ML estimates for materials that may not exist

- Al4Y2Sr6O15 (space group C2, #5), nitrogen replacing oxygen, in the growth that favours it most: ML-r2SCAN with HSE06 band edges (remark: further charges may be stable) defect formation energy with EF halfway between the VBM and CBM 1.62 eV
- MoP(0001)/4H SiC(10-10): ML-r2SCAN+rVV10 with HSE06 band edges (remark: this method failed a lab check) n-type barrier height 1.71 eV
- double-layer NbCoTe4: ML-r2SCAN+rVV10 (remark: this method failed a lab check) W_sep 0.365 J m-2
- amorphous 48.1Y2O3·51.9SrO: an ML model of a learned potential density 4.56 g cm⁻³
- ML ZrNCl/NiTe2: ML-r2SCAN+rVV10 work of adhesion W_adh for rigid separation 0.22 J m-2
- Ba15CaHf4Ti12O48 (space group R3m): ML-HSE06 hybrid DFT predicted energy band gap 4.25 eV
- Sr3Cd on top of SiO2: ML-r2SCAN meta-GGA (remark: a learned potential made the glass; this method failed a lab check) effective work function of the metal on the dielectric 2.88 eV
- Au(001)/BeO(10−10) (wurtzite structure) interface: ML-r2SCAN+rVV10 with HSE06 band edges n-type barrier height 5.81 eV
- Mg(0001)/NiGe(111) (MnP structure) interface: ML-r2SCAN+rVV10 (remark: this method failed a lab check) ideal work of separation 1.93 J m-2
- TiSi2(001) [Fddd]/MnTe(0001): ML-r2SCAN+rVV10 with HSE06 band edges (remark: this method failed a lab check) n-type barrier height 0.78 eV
- Ca2YBiO6 (space group R-3): ML-r2SCAN meta-GGA electron effective mass m* 0.71 m_0
- SnAl2MgN4 (space group Pc, #7): ML-HSE06 hybrid DFT predicted energy band gap 3.60 eV